Predictions of a model fitted to DFT for possibly hypothetical materials (not simulated directly).

When Zr₆NpI₁₂ (R3̄) is calculated with ML-r2SCAN+rVV10, the electron effective mass is 2.65 electron masses.